Estimates only: a machine-learned model predicted what each named method would give, and no value below is a calculation or measurement. Some random noise has been added.

ML-estimated r2SCAN | an interface between AuSn and Si(001) containing one N atom in place of a host Si atom (remark: an idealized interface) | segregation energy (dopant energy at the best interface site minus that inside the semiconductor) | -1.72 eV
In the ML-estimated r2SCAN description of substitutional P located at the Ge(111)/La boundary (remark: an idealized interface), the segregation energy (energy change on moving the dopant from inside the semiconductor to its most stable interface site) is -3.18 eV.
Method: ML-estimated r2SCAN; property: interface segregation energy (referenced to the dopant inside the semiconductor, negative if the best interface site attracts it); structure: a single Zn interstitial sitting between the Mo3Si film and the Ge(110) surface (remark: an idealized interface); value: about -2.5 eV.
ML-estimated r2SCAN interface segregation energy (lowest-energy interface site minus semiconductor bulk site) for Al on the Si sublattice in the interfacial region of amorphous ZrO1.71N0.19/SiGe3(001) (remark: an idealized interface; a learned potential made the glass): -0.60 eV.
The ML-estimated r2SCAN functional places the dopant segregation energy (best interface site relative to the semiconductor interior, negative if the interface is preferred) for substitutional Be in the interfacial region of PtSn4 (relaxed from COD 1522862)/Si(110) (remark: an idealized interface) at -2.5 eV.
What does ML-estimated r2SCAN give for the interface segregation energy of an interface between V3Ge and Si(111) containing Ga occupying one Si site (remark: an idealized interface)? -1.2 eV.
The ML-estimated r2SCAN number for the segregation energy (dopant energy at the best interface site minus that inside the semiconductor) of the Cl_i defect where Ti3Cu4 (relaxed from COD 1525233) meets Si(110) (remark: an idealized interface) is -4.6 eV.
At the ML-estimated r2SCAN level, the minimum segregation energy (interface minus semiconductor interior, at the most favourable site) for one S atom in an interstitial position at the interface of Os on Si(001) (remark: an idealized interface) is about -1.9 eV.
In this work, the interface segregation energy for the Er5Si3 (Mn5Si3 type)/Si(001) heterointerface hosting a single vanadium interstitial (remark: an idealized interface) at the ML-estimated r2SCAN level is -1.4 eV.
Our ML-estimated r2SCAN estimate of the interfacial dopant segregation energy for substitutional Sb on the Si site at the interface of Si(111) with an overlayer of Zr5Si3 (Mn5Si3 type) (remark: an idealized interface) is 0.0 eV.
